# ML estimates for possibly hypothetical materials

Within ML-r²SCAN+rVV10, a-Ag7Te93 (at.%) (remark: a learned potential made the glass) is found to have a modulus of elasticity in tension of 22.8 GPa. amorphous Ni55Y45 oxide was studied in ML-r²SCAN+rVV10 (remark: a learned potential made the glass), where its modulus of elasticity in tension equals 105 GPa. Within ML-r²SCAN+rVV10, a-(TiO2)0.889(P2O5)0.083(La2O3)0.028 (remark: a learned potential made the glass) is found to have a modulus of elasticity in tension of 101 GPa. Within ML-r2SCAN, Ta53Y34Co13 metallic glass (at.%) (remark: a learned potential made the glass; the modulus is about 15% above a fully relaxed glass's) is found to have a modulus of elasticity in tension of 70 GPa. amorphous Ti52Cu48 oxide was studied in ML-r²SCAN+rVV10 (remark: a learned potential made the glass), where its modulus of elasticity in tension equals 103 GPa. Within ML-r2SCAN, a-Ge55Si4B41 (at.%) (remark: a learned potential made the glass; the modulus is about 15% above a fully relaxed glass's) is found to have a modulus of elasticity in tension of 111 GPa. a-(SiO2)0.551(Al2O3)0.198(SrO)0.251 was studied in ML-r²SCAN+rVV10 (remark: a learned potential made the glass), where its modulus of elasticity in tension equals 74 GPa. a-Zr6B23C54H17 (at.%, ρ = 2.647 g/cm³) was studied in ML-r²SCAN+rVV10 (remark: a learned potential made the glass), where its modulus of elasticity in tension equals 363 GPa. amorphous Si73Ca14B13 oxynitride with 58% N was studied in ML-r²SCAN+rVV10 (remark: a learned potential made the glass), where its modulus of elasticity in tension equals 138 GPa. amorphous Al49Y37B14 oxide was studied in ML-r²SCAN+rVV10 (remark: a learned potential made the glass), where its modulus of elasticity in tension equals 114 GPa. a-Al0.72B0.28O0.6N0.6 was studied in ML-r²SCAN+rVV10 (remark: a learned potential made the glass), where its modulus of elasticity in tension equals 176 GPa. a-(Al2O3)0.73(Sc2O3)0.18(B2O3)0.09 was studied in ML-r²SCAN+rVV10 (remark: a learned potential made the glass), where its modulus of elasticity in tension equals 141 GPa.